These calculated values have been blurred a little, so none is exact

| compound | symmetry | system | method | binding energy for E_F pinned at the conduction band's bottom [eV] |
|---|---|---|---|---|
| HfO2 | Pca21 | complex of Mg substituting for Hf and Sc substituting for Hf | approximate HSE06 | -0.09 |